Estimates, from a fitted model

# ML-estimated volume per atom [Å³/atom]; ML-estimated formation enthalpy per atom [eV per atom]; ML-estimated thermal conductivity κ [W/m·K]; ML-estimated Young modulus [GPa]
Gd5Al3, 26, -0.42, 5.3, 80
SbC3OBS2Br6, 26, -0.31, 0.81, 12
Li8ReC4Cl4O2, 15.5, -1.3, 1.92, 39
BaZnBe2(TlO3)2F2, 12.7, -2.2, 2.08, 110
AgCaSiHO4, 11.7, -2.3, 1.58, 80
Pt3Tl2Se2, 21, -0.29, 6.4, 69
LaGaSi2 (P6/mmm), 21, -0.59, 17.3, 110
CsBaNi3F12 (C2/c), 14.7, -2.5, 1.19, 44